ML-r²SCAN+rVV10 with HSE06 band edges predicts that substitutional Al on the Cl site in orthorhombic RbCdCl$_{3}$ (Pnma, #62) (remark: further charges may be stable) has a charge-state transition level (1+/0) referenced to the VBM of 3.11 eV.
ML-DD-RSH-CAM gives substitutional La on the Sr site in tetragonal SrClF (P4/nmm, #129) (remark: further charges may be stable) a charge-state transition level (1+/0) referenced to the VBM of 8.10 eV.
ML-HSE06 gives substitutional Nb on the Si site in barium tetragermanate-type BaSi$_{4}$O$_{9}$ (P321, #150) (remark: further charges may be stable) a charge-state transition level (1+/0) referenced to the VBM of 3.90 eV.
ML-HSE06 predicts that substitutional vanadium on the La site in orthorhombic RbLaSiS$_{4}$ (Pnma, #62) (remark: further charges may be stable) has a charge-state transition level (1+/0) referenced to the VBM of 0.66 eV.
ML-HSE06 predicts that substitutional O on the P site in orthorhombic CdSnP$_{14}$ (Pnma, #62) (remark: further charges may be stable) has a charge-state transition level (1+/0) referenced to the VBM of 1.30 eV.
ML-r²SCAN with HSE06 band edges predicts that interstitial P in Ga3InP4 (I-42m) (remark: further charges may be stable) has a charge-state transition level (1+/0) referenced to the VBM of 0.96 eV.
ML-r²SCAN with HSE06 band edges predicts that substitutional Zr on the Y site in cubic Y$_{2}$(CO$_{3}$)$_{3}$ (I2$_{1}$3, #199) (remark: further charges may be stable) has a charge-state transition level (1+/0) referenced to the VBM of 5.34 eV.
ML-HSE06 predicts that the F self-interstitial in orthorhombic Cs$_{2}$KIn$_{4}$AuF$_{18}$ (Cmmm, #65) (remark: further charges may be stable) has a charge-state transition level (1+/0) referenced to the VBM of 0.73 eV.
ML-r²SCAN with HSE06 band edges gives a vacant Fe site in monoclinic FePS (P2$_{1}$/c, #14) (remark: further charges may be stable) a charge-state transition level (1+/0) referenced to the VBM of 0.80 eV.
ML-r²SCAN with HSE06 band edges predicts that substitutional Cl on the O site in rhombohedral CuAlO$_{2}$ (R$\bar{3}$m, #166) (remark: further charges may be stable) has a charge-state transition level (1+/0) referenced to the VBM of 3.08 eV.
ML-HSE06 gives a Sb antisite on the Si site in chalcopyrite ZnSiSb$_{2}$ (remark: further charges may be stable) a charge-state transition level (1+/0) referenced to the VBM of 0.82 eV.
ML-DD-RSH-CAM predicts that Au on Pr's site in Pr2(HPO3)3·H2O (P21/c) (remark: further charges may be stable; 4f levels left out) has a charge-state transition level (1+/0) referenced to the VBM of 2.09 eV.
ML-r²SCAN with HSE06 band edges gives Cl on O's site in Ba6SnNb4O18 (R-3m) (remark: further charges may be stable) a charge-state transition level (1+/0) referenced to the VBM of 3.98 eV.
ML-r²SCAN with HSE06 band edges gives the Tl self-interstitial in rhombohedral TlMg(ClO$_{2}$)$_{3}$ (R3, #146) (remark: further charges may be stable) a charge-state transition level (1+/0) referenced to the VBM of 3.34 eV.
ML-HSE06 predicts that a tellurium vacancy in tetragonal Cu₂MgSiTe₄ (I-42m, tetragonal) (remark: further charges may be stable) has a charge-state transition level (1+/0) referenced to the VBM of 0.24 eV.
ML-r²SCAN with HSE06 band edges predicts that N on O's site in HfV2O7 (Pa-3) (remark: further charges may be stable) has a charge-state transition level (1+/0) referenced to the VBM of 1.42 eV.
ML-HSE06 gives substitutional As on the Se site in rhombohedral Ga$_{2}$P$_{2}$Se$_{6}$ (R$\bar{3}$, #148) (remark: further charges may be stable) a charge-state transition level (1+/0) referenced to the VBM of 0.40 eV.
ML-HSE06 gives substitutional O on the S site in orthorhombic Ag$_{3}$PS$_{4}$ (Pmn2$_{1}$, #31) (remark: further charges may be stable) a charge-state transition level (1+/0) referenced to the VBM of 0.01 eV.
ML-r²SCAN with HSE06 band edges gives substitutional Al on the Ge site in orthorhombic Ge$_{2}$ON$_{2}$ (Cmc2$_{1}$, #36) (remark: further charges may be stable) a charge-state transition level (1+/0) referenced to the VBM of 0.34 eV.
ML-r²SCAN with HSE06 band edges predicts that interstitial O in CaAl3SiCON3 (R3m) (remark: further charges may be stable) has a charge-state transition level (1+/0) referenced to the VBM of 0.72 eV.
ML-r²SCAN with HSE06 band edges gives substitutional Al on the Zn site in orthorhombic ZnInGaO$_{4}$ (Cmcm, #63) (remark: further charges may be stable) a charge-state transition level (1+/0) referenced to the VBM of 2.71 eV.
ML-HSE06 predicts that interstitial H in VOF3 (P21/c) (remark: further charges may be stable) has a charge-state transition level (1+/0) referenced to the VBM of 3.25 eV.
ML-DD-RSH-CAM gives substitutional Li on the Ca site in monoclinic CaSc$_{2}$Si$_{3}$O$_{10}$ (P2$_{1}$/m, #11) (remark: further charges may be stable) a charge-state transition level (1+/0) referenced to the VBM of 1.15 eV.
ML-HSE06 gives Se on Sb's site in Ga9CuSb2Se3 (C2/c) (remark: further charges may be stable) a charge-state transition level (1+/0) referenced to the VBM of 0.80 eV.
ML-HSE06 gives substitutional Sc on the Mg site in alpha-MgSO$_{4}$ (remark: further charges may be stable) a charge-state transition level (1+/0) referenced to the VBM of 5.41 eV.
ML-r²SCAN with HSE06 band edges predicts that Zr on La's site in LaMg2NbN4 (Pmn21) (remark: further charges may be stable) has a charge-state transition level (1+/0) referenced to the VBM of 3.08 eV.
ML-r²SCAN+rVV10 with HSE06 band edges gives a Cd antisite on the Te site in monoclinic Be$_{2}$CdTe$_{3}$ (Cc, #9) (remark: further charges may be stable) a charge-state transition level (1+/0) referenced to the VBM of 1.11 eV.
ML-HSE06 predicts that a vacant Sn site in trigonal InGaSnF$_{6}$ (P3m1, #156) (remark: further charges may be stable) has a charge-state transition level (1+/0) referenced to the VBM of 0.80 eV.
ML-HSE06 gives substitutional Ni on the Mo site in monoclinic MoO$_{3}$ (P2$_{1}$/m, #11) (remark: further charges may be stable) a charge-state transition level (1+/0) referenced to the VBM of 0.91 eV.
ML-HSE06 predicts that Fe on In's site in In3AlN4 (Cm) (remark: further charges may be stable) has a charge-state transition level (1+/0) referenced to the VBM of 0.18 eV.
ML-DD-RSH-CAM predicts that substitutional Gd on the Cd site in tetragonal AgCd$_{2}$GaS$_{4}$ (I$\bar{4}$2m, #121) (remark: further charges may be stable; 4f levels left out) has a charge-state transition level (1+/0) referenced to the VBM of 2.63 eV.
ML-r²SCAN with HSE06 band edges gives substitutional La on the Sr site in trigonal BaSrZn$_{2}$O$_{2}$Se$_{2}$ (P3m1, #156) (remark: further charges may be stable) a charge-state transition level (1+/0) referenced to the VBM of 3.13 eV.